Estimates, from a fitted model

For each compound: ML-estimated mean atomic volume [Å³]; ML-estimated modulus of compression [GPa]; ML-estimated formation enthalpy [eV/atom]; ML-estimated thermal conductivity k [W m⁻¹ K⁻¹]; ML-estimated θ_D [K]
CO2Br2Cl (P21/c) = 23.2, 8.6, -0.32, 1.30, 141
Cl2H22Hf16I4N2Pb = 13.48, 76, -0.74, 7.1, 257
Cr2SnO4 = 11.92, 129, -2.06, 3.60, 409
Rb2Gd2Sb2Se9 (C2/m) = 29.7, 26.1, -1.12, 0.72, 167
SmRe0.2Nb0.8 = 24.5, 72, -0.03, 6.8, 174
AsCoNa (P4/nmm) = 17.83, 46.8, -0.39, 6.6, 275
La3TeCl3 = 30.0, 43.2, -2.17, 5.4, 202
Rb3La2Sb3O9 = 19.95, 38.3, -2.26, 1.29, 236